- Y3TeO6(BO3) (space group P63): ML-HSE06 ion-clamped dielectric constant 3.5
- orthorhombic Ag₂BaSnS₄(001) covered by hexagonal close-packed Os(0001): ML-r²SCAN+rVV10 (remark: this method failed a lab check) interfacial work of separation 1.9 J/m2
- O5 Pb2 Te1 (100) (space group C2/c, monoclinic): ML-r²SCAN+rVV10 E_vac − E_VBM 5.8 eV
- C3 Si1 Ti4 (space group P4mm, tetragonal): ML-PBEsol estimated bandgap 0.0 eV
- Lu6Si4O17 (space group P2/c), interstitial Lu, in the growth that favours it most: ML-r²SCAN with HSE06 band edges (remark: further charges may be stable) formation energy with the Fermi level at midgap 2.3 eV
- ML α-In₂Se₃ (tetrahedral In down) contacted by TiC(100): ML-r²SCAN+rVV10 energy per unit area to separate the interface into unrelaxed slabs 0.3 J/m2
- 60.1ZrO₂–14.7Nb₂O₅–12.6P₂O₅–12.6Ta₂O₅ glass (mol%): ML-r²SCAN with HSE06's shift (remark: a learned potential made the glass; this method failed a lab check) estimated E_Tauc 4.5 eV
- As1 Be1 K1 O4 (110) (space group Pna2₁, orthorhombic): ML-r2SCAN E_vac − E_VBM 5.9 eV